According to ML-r²SCAN, Pd2ZrGe (Cmcm) has a plasma energy ħω_p of 3.8 eV.

According to ML-r2SCAN+rVV10, Sn₀.₄₁Ge₀.₃₃Ga₀.₂₆O₁.₈₇ glass (remark: a learned potential made the glass) has a Young modulus of 104 GPa.

According to ML-r²SCAN, Ba2HfTaTlGeO9 (P1) has a predicted bandgap energy of 3.3 eV.

At the ML-r2SCAN+rVV10 level, Ta₀.₅₉Ti₀.₃₁Al₀.₀₅Hf₀.₀₅O₂.₂₇ glass (remark: a learned potential made the glass) shows an E_form of -3.1 eV atom⁻¹.

At the ML-HSE06 with spin–orbit coupling level, In0.6875Al0.3125As0.6875Sb0.3125/In0.125Al0.875Sb on In0.125Al0.875Sb(110) (remark: this method failed a lab check) shows a conduction-band offset (second layer minus the first layer) of 1.2 eV.

At the ML-r²SCAN level, a film of crystalline W₃Al on HfO₂, interfacial oxygen 4.5 nm⁻² (remark: a learned potential made the glass) shows a rigid work of separation of 3.2 J m⁻².

According to an ML model of the study of adsorption in HSE06+D4 (starting from r2SCAN's structures), a (100)-oriented surface of indium phosphide (InP) (#216) has an E_ads of CO (HSE06+D4) of -0.3 eV.

At the ML-r2SCAN+rVV10 level, LaThC (#129) shows a modulus of rigidity (G) of 28 GPa.